Estimates, from a fitted model

For each compound: ML-estimated band gap [electron volts]; ML-estimated thermal conductivity λ [W/(m K)]; ML-estimated polycrystalline bulk modulus [GPa]; ML-estimated high-frequency dielectric constant
CeLaSe3 is 1.1 0.9 69 8
Lu0.3Pr0.7VO4 is 3.4 5.4 120 4.0
Zn2Cu0.04Pt0.96O4 is 2.2 5.5 180 5.1
HSc(IO3)4 is 4.3 1.2 30 4.1
Mn0.37Zn0.63S (F-43m, cubic) is 3.4 4.5 66 5.2
LaSSbSe2 is 1.0 0.9 47 12
TiCu0.89Ni0.11O3 (R-3) is 2.2 3.0 170 5.7
Al0.1Hg0.97Sb0.03Te0.9 is 0.52 0.47 40 14
Sb2Te2.28O0.72 is 0.48 0.8 37 32
Hf0.99Cu0.01Se2 (P-3m1, trigonal) is 1.2 5.1 36 9
Na2FeSnS4 is 1.6 1.7 35 4.7
Na3Y4Tl3Cd2Se11 is 2.0 0.9 38 6.6
LiTlS2 is 2.2 2.3 37 5.5
TbCu2.95Ag0.05Te3 is 0.40 0.9 53 12
SiSe0.25Sn5.75O8 (P63mc, hexagonal) is 2.4 2.0 37 4.8
P0.4As0.6 is 0.21 9 31 13
K2HfCu4As2S7 is 2.0 0.74 40 6.2
Cs3Cr2In3S12 is 1.7 0.9 25 5.0
SnZr0.2Hf0.8S3 (Pnma) is 1.4 1.2 33 8
CrBa5O8 is 1.8 1.2 68 4.0
Na3H(MoO4)2 is 4.4 2.2 44 2.9
Ag3In0.06Bi0.94S3 is 1.6 0.28 33 9
HfTeRu is 1.1 6.0 140 14
PbAsO is 0.76 2.1 41 11
TaMnO3 is 2.6 4.3 180 5.1
BaNa8SiSe7 is 2.8 0.77 28 4.1
LiAg0.12Cu2.88TiSe4 is 1.8 1.7 46 6.5
Li3BiH8O7 is 4.0 1.2 32 3.0
CrO10Pb2Ru0.5Ta1.5 is 1.8 1.4 70 5.5
Pb0.8Sr0.2Se is 0.69 0.9 51 17
Mg4Sb2S is 1.2 1.7 44 9
platinum(II) bromide is 1.9 3.8 19 5.9